Estimates, from a fitted model

For each compound: ML-estimated formation enthalpy [eV per atom]; ML-estimated Debye temperature θ_D [K]; ML-estimated room-temperature thermal conductivity [W/(m K)]
Ba<sub>3</sub>O<sub>2</sub>, -2.2, 160, 1.37
F<sub>24</sub>Na<sub>3</sub>S<sub>2</sub>Y<sub>3</sub>, -3.2, 274, 1.25
Ni<sub>0.74</sub>Fe<sub>2.26</sub>O<sub>4</sub>, -1.6, 539, 8.8
Ca<sub>8</sub>Co<sub>3</sub>O<sub>27</sub>Si<sub>8</sub>, -3.1, 500, 2.32
GePd3, -0.49, 297, 3.82
Pd<sub>7</sub>Pt, -0.03, 272, 63
AlRh<sub>2</sub>Te, -0.68, 265, 17.7
OS, -0.9, 205, 4.33